Machine-learning estimates, not calculations

Q: What does estimated HSE06 give for interstitial Ni in the first coordination shell of substitutional Si on the Hf site in monoclinic HfO2 (space group P21/c)?
A: The binding energy at E_F = the host's own trapped hole's level is 0.9 eV.